Compound; Symmetry; Theory; Imaginary part of the interband dielectric function at 0.75 eV
BaInAg2Zn2; P-3m1; ML-DFT-r2SCAN; 35
ZrY4Al; F-43m; ML-DFT-r2SCAN; 55
Co3Ir; Pnma; ML-DFT-r2SCAN; 62
UAu2Rh2; P-3m1; ML-DFT-r2SCAN; 46
Pd2GaBi6; P-31m; ML-r²SCAN+rVV10; 85
Ca3Pd7P2; Cmmm; ML-DFT-r2SCAN; 37
BaCaAg2Co2; P-3m1; ML-DFT-r2SCAN; 27
La8RhIr3Ag3; R-3m; ML-DFT-r2SCAN; 37
MgZr3IrPt3; Immm; ML-DFT-r2SCAN; 47
NiRh6Al5; Cmmm; ML-DFT-r2SCAN; 30
Sc3RuGe3; C2/m; ML-DFT-r2SCAN; 38
Mn2Co3Pt7; P-3m1; ML-DFT-r2SCAN; 64
MgIrPt2; Pmm2; ML-DFT-r2SCAN; 59
Ca2MgIr4Ga3; P-4m2; ML-DFT-r2SCAN; 42
Y6GeSb3S2; C2/m; ML-r²SCAN+rVV10; 1.8
NbTi2Ni; Immm; ML-DFT-r2SCAN; 68